Predictions of a model fitted to DFT (not simulated directly):

compound & functional & remark & result \\
\hline
Si(100)/AgAlSe$_{2}$(110) & ML-r2SCAN+rVV10 with HSE06 band edges & - & valence-band offset (Si minus AgAlSe$_{2}$) 1.1 eV \\
F-43m SiGe(110) on Fm-3m BaF2(110) & ML-r2SCAN+rVV10 with HSE06 band edges & - & valence-band offset (SiGe minus BaF$_{2}$) 5.8 eV \\
AgGaS$_{2}$(101)/tetragonal GeO$_{2}$(100), fit 3 & ML-r2SCAN+rVV10 with HSE06 band edges & - & valence-band offset (AgGaS$_{2}$ minus GeO$_{2}$) 3.1 eV \\
I41/amd ZrSiO4(110) on C2/m MgV2O6(10-1) & ML-r2SCAN+rVV10 with HSE06 band edges & - & valence-band offset (ZrSiO$_{4}$ minus MgV$_{2}$O$_{6}$) -0.3 eV \\
F-43m ZnSe(110) on Fm-3m LiH(100) & ML-r2SCAN+rVV10 with HSE06 band edges & - & valence-band offset (ZnSe minus LiH) 0.5 eV \\
Ba$_{3}$W$_{2}$O$_{9}$(01$\bar{1}$2)/Nb$_{2}$O$_{5}$(001) & ML-r2SCAN+rVV10 with HSE06 band edges & - & valence-band offset (Ba$_{3}$W$_{2}$O$_{9}$ minus Nb$_{2}$O$_{5}$) 0.3 eV \\
BiOCl(001)/rhombohedral Al$_{2}$O$_{3}$(01$\bar{1}$2) & ML-r2SCAN+rVV10 with HSE06 band edges & - & valence-band offset (BiOCl minus Al$_{2}$O$_{3}$) -0.4 eV \\
CaO(100)/V$_{2}$O$_{5}$(001) & ML-r2SCAN+rVV10 with HSE06 band edges & - & valence-band offset (CaO minus V$_{2}$O$_{5}$) 1.8 eV \\
Pnma Sr3GeO(100) on I4/mmm Ba2ZnN2(001) & ML-r2SCAN+rVV10 with HSE06 band edges & - & valence-band offset (Sr$_{3}$GeO minus Ba$_{2}$ZnN$_{2}$) 1.1 eV \\
Pr$_{2}$O$_{2}$S(01$\bar{1}$1)/LaNbO$_{4}$(010) & ML-r2SCAN+rVV10 with HSE06 band edges & 4f levels left out & valence-band offset (Pr$_{2}$O$_{2}$S minus LaNbO$_{4}$) 1.9 eV \\
PbS(100)/Cu$_{2}$ZnGeTe$_{4}$(100) & ML-r2SCAN+rVV10 with HSE06 band edges & - & valence-band offset (PbS minus Cu$_{2}$ZnGeTe$_{4}$) 0.1 eV \\
CaMg$_{2}$N$_{2}$(0001)/InGaZnO$_{4}$(11$\bar{2}$0) & ML-r2SCAN+rVV10 with HSE06 band edges & - & valence-band offset (CaMg$_{2}$N$_{2}$ minus InGaZnO$_{4}$) 1.9 eV \\
InI(010)/RbTmS$_{2}$(0001) & ML-r2SCAN+rVV10 with HSE06 band edges & 4f levels left out & valence-band offset (InI minus RbTmS$_{2}$) -0.7 eV \\
Ag$_{2}$SeO$_{4}$(001)/Ca$_{4}$Sb$_{2}$O(001) & ML-r2SCAN+rVV10 with HSE06 band edges & - & valence-band offset (Ag$_{2}$SeO$_{4}$ minus Ca$_{4}$Sb$_{2}$O) -2.0 eV \\
Ba$_{3}$In$_{2}$O$_{6}$(001)/hexagonal MoS$_{2}$(0001), fit 2 & ML-r2SCAN+rVV10 with HSE06 band edges & - & valence-band offset (Ba$_{3}$In$_{2}$O$_{6}$ minus MoS$_{2}$) 0.1 eV \\
LiRhO$_{2}$(10$\bar{1}$4)/In$_{2}$Si$_{2}$O$_{7}$(110) & ML-r2SCAN+rVV10 with HSE06 band edges & - & valence-band offset (LiRhO$_{2}$ minus In$_{2}$Si$_{2}$O$_{7}$) 2.4 eV \\
ScNbO$_{4}$(110)/WSe$_{2}$(0001) & ML-r2SCAN+rVV10 with HSE06 band edges & - & valence-band offset (ScNbO$_{4}$ minus WSe$_{2}$) -2.9 eV \\
RbYS$_{2}$(0001)/RbH(110) & ML-r2SCAN+rVV10 with HSE06 band edges & - & valence-band offset (RbYS$_{2}$ minus RbH) 0.3 eV \\
LiBr(100)/CuPN$_{2}$(101) & ML-r2SCAN+rVV10 with HSE06 band edges & - & valence-band offset (LiBr minus CuPN$_{2}$) -1.0 eV \\
BAs(110)/GaS(0001) & ML-r2SCAN+rVV10 with HSE06 band edges & - & valence-band offset (BAs minus GaS) 0.7 eV \\
TaRuSb(110)/rhombohedral LaAlO$_{3}$(11$\bar{2}$0) & ML-r2SCAN+rVV10 with HSE06 band edges & - & valence-band offset (TaRuSb minus LaAlO$_{3}$) 3.7 eV \\
R-3m RbTbS2(10-14) on R-3m Ca2PI(10-11) & ML-r2SCAN+rVV10 with HSE06 band edges & 4f levels left out & valence-band offset (RbTbS$_{2}$ minus Ca$_{2}$PI) -1.2 eV \\
TiS$_{2}$(0001)/6H SiC(10$\bar{1}$0) & ML-r2SCAN+rVV10 with HSE06 band edges & - & valence-band offset (TiS$_{2}$ minus SiC) 1.5 eV \\
MgGeO$_{3}$(110)/hexagonal CdSe(10$\bar{1}$0), fit 2 & ML-r2SCAN+rVV10 with HSE06 band edges & - & valence-band offset (MgGeO$_{3}$ minus CdSe) -2.3 eV \\